Properties predicted by machine learning for known or invented materials (not first-principles results).

According to ML-DFT (r2SCAN), RuRhSnP (space group #129) has a reflectance (550 nm) of 49.4 %.
According to ML-DFT (r2SCAN), ScSnCu (space group Pmm2) has a reflectance (550 nm) of 51.2 %.
At the ML-DFT (r2SCAN) level, Au4GaSn (space group #160) shows a reflectance (550 nm) of 71.1 %.
According to ML-DFT (r2SCAN), Ba3Al9NiPd2Pt7 (space group #38) has a reflectance (550 nm) of 54.4 %.
According to ML-r²SCAN+rVV10, Y4BiSbTePt (space group #166) has a reflectance (550 nm) of 34.4 %.
At the ML-DFT (r2SCAN) level, Y4SnGeN2 (space group P-6m2) shows a reflectance (550 nm) of 50.8 %.
According to ML-DFT (r2SCAN), Ca3Ti8Ga3Rh (space group #23) has a reflectance (550 nm) of 50.8 %.
At the ML-DFT (r2SCAN) level, ScGaAl2 (space group P4/mmm) shows a reflectance (550 nm) of 66.0 %.